Properties predicted by machine learning (not first-principles results).

We ran ML-r²SCAN on orthorhombic NaZrNi (Cmcm) and found that its predicted band gap E$_g$ is 0.00 eV.
When orthorhombic CHf$_2$O$_6$ (C222$_1$) is calculated with ML-r²SCAN, the static k value is 15.0.